Approximate values from a learned model for real and hypothetical materials:

ZrCo2In [P4/mmm] / ML-DFT-r2SCAN / plasmonic quality factor −ε$_{1}$/ε$_{2}$ at 633 nm 0.02
Ca$_{8}$Pt$_{3}$Au$_{2}$ [Cmmm, orthorhombic] / ML-DFT-r2SCAN / plasmonic quality factor −ε$_{1}$/ε$_{2}$ at 633 nm 0.91
Mn$_{3}$Pd$_{4}$Sn [I4/mmm, tetragonal] / ML-DFT-r2SCAN / plasmonic quality factor −ε$_{1}$/ε$_{2}$ at 633 nm 0.11
Nb6RuIn [Pm-3] / ML-DFT-r2SCAN / plasmonic quality factor −ε$_{1}$/ε$_{2}$ at 633 nm 0.33
Rh3PdIn4 [I4/mmm] / ML-DFT-r2SCAN / plasmonic quality factor −ε$_{1}$/ε$_{2}$ at 633 nm 0.12
Nb6VCo [I4/mmm] / ML-DFT-r2SCAN / plasmonic quality factor −ε$_{1}$/ε$_{2}$ at 633 nm 0.31
LaSc$_{2}$Mg [P4mm, tetragonal] / ML-DFT-r2SCAN / plasmonic quality factor −ε$_{1}$/ε$_{2}$ at 633 nm 0.36
Al8GaAgIr8 [P-1] / ML-DFT-r2SCAN / plasmonic quality factor −ε$_{1}$/ε$_{2}$ at 633 nm 0.07